Please note that all values here are machine-learned estimates of the indicated method's results, not actual calculations or measurements. Some random noise has been added.

Entry for EuSi2 on Si(110) with a substitutional Ge atom at the interface (remark: an idealized interface): surrogate r2SCAN interface segregation energy = about -0.1 eV.
Using surrogate r2SCAN, we find that the bulk-to-interface transfer energy (dopant energy at the best interface site minus that in the semiconductor) for PtSi on Ge(111) with Al occupying one Ge site at the interface (remark: an idealized interface) is about -0.8 eV.
As for the nearest-neighbour pair of an extra Fe atom between lattice sites and the Sc interstitial in HfSiO4 (I41/amd), the neutral-pair binding energy with surrogate HSE06 comes out at about -0.5 eV.
The short answer is that the surrogate HSE06 pairing energy (isolated neutral defects minus neutral pair, positive if bound) for a pair of adjacent defects in anatase TiO2 comprising substitutional Bi on the Ti site and the Nb interstitial is 1.6 eV.
Result for the Se-on-Ge substitution placed at the Yb-on-Ge(110) interface (remark: an idealized interface), surrogate r2SCAN level, solute segregation energy (energy with the dopant at its preferred interface site less that with it in the semiconductor): -4.3 eV.
We consider the 1NN complex of the Br-on-N substitution with one Li atom in place of a host B atom in bulk hexagonal BN, for which the surrogate HSE06 binding energy (neutral pair relative to its separate neutral parts, positive if bound) is 8.34 eV.
Note that the surrogate r2SCAN+rVV10 relaxed film-substrate work of separation for the Pt(111)/MgGa2O4(001) (spinel structure) junction incorporating O at a coverage of 1/4 ML (remark: this method failed a lab check: a work of adhesion's change between two substrates) is 0.7 J/m2.
The surrogate HSE06 prediction for the pairwise binding energy of O at an interstitial site adjacent to interstitial Pd in silicon (remark: all defects neutral) is 0.70 eV.
Using surrogate HSE06, we find that the pair stabilization energy (energy saved by combining two neutral defects into a neutral complex) for a substitutional Re atom and a substitutional C atom on neighbouring sites in germanium is 1.2 eV.
Method: surrogate r2SCAN; property: segregation energy (final minus initial energy as the dopant leaves the semiconductor interior for the best interface site); structure: Zr at an interstitial site at an interface site in the GdSi2 (ThSi2 type)/Si(110) stack (remark: an idealized interface); value: -3.0 eV.
Result for the Sr(001)/Ti-ended Mn5Si3-type Ti5Si3(0001) stack with O at 1.00 monolayer coverage between the layers (remark: this method has passed no lab check, and failed one on pairs that react), surrogate r2SCAN+rVV10 level, impurity-modified work of separation: 1.81 J/m².
Note that the surrogate r2SCAN film-substrate work of separation (including relaxation, with the impurity remaining on the surface where it is more stable) for Os(0001)/ZrO2-ended cubic perovskite-type BaZrO3(001) with 9.5e14 N atoms per square centimetre between film and substrate (remark: not checked against measurements) is 0.7 J/m².
Surrogate r2SCAN+rVV10 puts the relaxed film-substrate work of separation for a film of In(101) on Sr-ended cubic perovskite-type SrMoO3(001) with 0.38 ML of N at the interface (remark: this method has passed no lab check, and failed one on pairs that react) at 1.0 J/m².
What does surrogate r2SCAN give for the bulk-to-interface transfer energy (dopant energy at the best interface site minus that in the semiconductor) of the Zn_i defect where amorphous B0.9Hf0.1O1.55 meets Si(001) (remark: an idealized interface; a learned potential made the glass)? about -0.81 eV.
The table lists the surrogate r2SCAN+rVV10 relaxed film-substrate work of separation for the Sn(100)/Co2Si-type Ni2Si(210) stack with 1.3e15 atoms/cm² of H between the layers (remark: this method has passed no lab check, and failed one on pairs that react) as about 0.56 J/m².
For substitutional As on the Si site at the boundary between Si(001) and a film of PdGa5 (relaxed from COD 1522867) (remark: an idealized interface), the minimum segregation energy (interface minus semiconductor interior, at the most favourable site) expected from surrogate r2SCAN is about -0.84 eV.
We report the surrogate r2SCAN energy of segregation (dopant at the optimal interface site minus dopant in the semiconductor) for the N-on-Si substitution at the interface of Si(001) with an overlayer of Ta2Co (remark: an idealized interface) as about -2.74 eV.
For a system consisting of the Sc3Si5/SiGe(001) interface with an interstitial Pd atom (remark: an idealized interface), the surrogate r2SCAN bulk-to-interface transfer energy (dopant energy at the best interface site minus that in the semiconductor) is -1.8 eV.
